Estimated by a model fitted to DFT

With ML-predicted HSE06, we obtain for Cd in interstitial configuration with charge 0 in HfO2 (polar orthorhombic) a migration barrier of 1.42 eV.

Calculations on a vacancy on the Si site beside a Sn atom occupying a C site in 4H-SiC with ML-HSE06 yield a fixed-charge binding energy for Sn_C(0) + v_Si(-2) → Sn_C–v_Si(-2) of 4.16 eV.